Estimates from a network trained on simulations for known or invented materials.

[ML-r2SCAN+rVV10] Ir2PdS6 in bilayer form (remark: this method failed a lab check): work of separation = 0.472 J/m²
[ML-r2SCAN+rVV10] monoclinic Cl6 Rb1 Sb1 (P21/c): estimated band gap = 2.35 eV